Machine-learning estimates, not calculations

1. Au(001) on top of CaTiO3(001): estimated r2SCAN+rVV10 (remark: this method failed a lab check: a work of adhesion's change between two substrates) work of separation W_sep 0.77 J/m2
2. AuZn(100) (Pm-3m)/YMg(110) (Pm-3m) stack: estimated r2SCAN+rVV10 work of separation W_sep 3.18 J/m2